Output of a DFT surrogate for possibly hypothetical materials:

GeNi₂Te₅ [P2₁/m]
functional: ML-r2SCAN+rVV10
mass density: 6.99 g/cm3

Ru2NbY [P4/mmm]
functional: ML-r²SCAN
reflectance dip wavelength: 499 nm